amorphous Mg₉₇O₃ (mass density 2.376 g cm⁻³) / ML-r2SCAN+rVV10 (remark: a learned potential made the glass; the potential biases the coordination) / average number of nearest neighbors per atom: 7.9
amorphous C58H42 at 2.273 g/cm³ / ML-r2SCAN+rVV10 (remark: a learned potential made the glass; the potential biases the coordination) / average number of nearest neighbors per atom: 3.6
amorphous Al₁₅Co₂₅La₆₀ / ML-r2SCAN meta-GGA (remark: a learned potential made the glass) / average number of nearest neighbors per atom: 11.2
amorphous B₃₇Fe₄₇Zr₁₆ / ML-r2SCAN meta-GGA (remark: a learned potential made the glass) / average number of nearest neighbors per atom: 11.3
amorphous Ga20Se59Te21 / ML-r2SCAN+rVV10 (remark: a learned potential made the glass) / average number of nearest neighbors per atom: 2.6
amorphous C46B30N20H4 at 3.094 g/cm³ / ML-r2SCAN+rVV10 (remark: a learned potential made the glass; the potential biases the coordination) / average number of nearest neighbors per atom: 3.7
amorphous Ge₅₂Se₁₁Te₃₇ / ML-r2SCAN+rVV10 (remark: a learned potential made the glass) / average number of nearest neighbors per atom: 3.0
amorphous Al₁₉Na₈₁ / ML-r2SCAN meta-GGA (remark: a learned potential made the glass) / average number of nearest neighbors per atom: 10.2
amorphous W₅₉Zr₄₁ (mass density 2.154 g cm⁻³) / ML-r2SCAN+rVV10 (remark: a learned potential made the glass; the potential biases the coordination) / average number of nearest neighbors per atom: 9.7
amorphous Fe₃₃Si₉W₁₁Y₄₇ / ML-r2SCAN meta-GGA (remark: a learned potential made the glass) / average number of nearest neighbors per atom: 11.8
amorphous Zr₀.₈Si₀.₁O₀.₁ (mass density 2.909 g cm⁻³) / ML-r2SCAN+rVV10 (remark: a learned potential made the glass; the potential biases the coordination) / average number of nearest neighbors per atom: 8.7
amorphous Fe68B22Si6Co4 / ML-r2SCAN meta-GGA (remark: a learned potential made the glass) / average number of nearest neighbors per atom: 12.1